Estimated by a model fitted to DFT

| Compound | Functional | Remark | Result |
|---|---|---|---|
| rock-salt NbN (100)/tetragonal CdZnTe2 (001) [zincblende (100)] junction | ML-predicted r2SCAN+rVV10 | this method failed a lab check: work of separation | separation work 0.95 J m-2 |
| P6/mmm YCu5(0001) on P4/mbm Nb3B2(110) | ML-predicted r2SCAN+rVV10 | - | separation work 3.86 J m-2 |
| cubic Laves phase MgCu2 (110)/cubic Lu2Ti2O7 (110) junction | ML-predicted r2SCAN+rVV10 | this method failed a lab check: work of separation | separation work 1.16 J m-2 |
| cubic YPd3 (100)/monoclinic MoO2 (010) junction | ML-predicted r2SCAN+rVV10 | - | separation work 2.17 J m-2 |
| Pm-3m Cu3Au(110) on Pnma SnSe(100) | ML-predicted r2SCAN+rVV10 | this method failed a lab check: work of separation | separation work 1.22 J m-2 |
| orthorhombic Sb2S3 (100)/cubic SrO (100) junction | ML-predicted r2SCAN+rVV10 | - | separation work 0.41 J m-2 |
| Pnnm NiSb2(101) on Pm-3m CoAl(100) | ML-predicted r2SCAN+rVV10 | - | separation work 3.66 J m-2 |
| cubic TiW (100) [bcc (100)]/cubic ZnS (110) junction | ML-predicted r2SCAN+rVV10 | this method failed a lab check: work of separation | separation work 2.12 J m-2 |
| Cmcm Y3Ge4(001) on Cmcm SrSn(111) | ML-predicted r2SCAN+rVV10 | - | separation work 1.3 J m-2 |
| Pm-3m Ti3AlN(110) on Pm-3m CsAu(110) | ML-predicted r2SCAN+rVV10 | this method failed a lab check: work of separation | separation work 1.64 J m-2 |
| tetragonal Mo3B2 (100)/tetragonal RuIn3 (001) junction | ML-predicted r2SCAN+rVV10 | this method failed a lab check: work of separation | separation work 3.04 J m-2 |
| cubic YSe (100)/orthorhombic PtGe2 (110) junction | ML-predicted r2SCAN+rVV10 | - | separation work 1.57 J m-2 |
| Fm-3m Tl2PtCl6(111) on P-3m1 MgAl2C2(0001) | ML-predicted r2SCAN+rVV10 | - | separation work 1.09 J m-2 |
| Fe (110) on a WSi-terminated W5Si3 (110) substrate | ML-predicted r2SCAN+rVV10 | this method has passed no lab check, and failed one on pairs that react | ideal work of separation (W_sep) 4.91 J m-2 |
| Pb(111) on Si-ended W5Si3(110) (W5Si3 structure) | ML-predicted r2SCAN+rVV10 | this method has passed no lab check, and failed one on pairs that react | ideal work of separation (W_sep) 1.15 J m-2 |
| hexagonal Nb2AlC (0001)/orthorhombic NiSi (011) junction | ML-predicted r2SCAN+rVV10 | - | separation work 4.83 J m-2 |
| orthorhombic Cu3Ge (001)/Mn5Si3-type Ti5Si3 (10-10) junction | ML-predicted r2SCAN+rVV10 | - | separation work 3.63 J m-2 |
| Co (0001) on a Ta2C (0001) substrate | ML-predicted r2SCAN+rVV10 | this method has passed no lab check, and failed one on pairs that react | ideal work of separation (W_sep) 5.59 J m-2 |
| Pm-3m NbRh3(100) on Pnma PtGe(001) | ML-predicted r2SCAN+rVV10 | - | separation work 3.64 J m-2 |
| face-centered cubic Al (100)/inverse perovskite Ti3InN (100) junction | ML-predicted r2SCAN+rVV10 | - | separation work 2.89 J m-2 |
| P42/mnm RuO2(101) on Pm-3m Ba3SnO(100) | ML-predicted r2SCAN+rVV10 | - | separation work 2.23 J m-2 |
| orthorhombic Zr3AlN (010)/α-Ti2Se (110) junction | ML-predicted r2SCAN+rVV10 | - | separation work 3.42 J m-2 |
| tetragonal Ti5Se4 (110)/orthorhombic Nb3B4 (001) junction | ML-predicted r2SCAN+rVV10 | - | separation work 2.56 J m-2 |
| P42/mnm CrO2(100) on Fm-3m Ca(111) | ML-predicted r2SCAN+rVV10 | - | separation work 3.67 J m-2 |